Ti8ONi7 (Fm-3m, no. 225), nickel–oxygen anti-site defect pair, charge: 0 / ML-DFT-r2SCAN / energy to exchange two nearby atoms 1.7 eV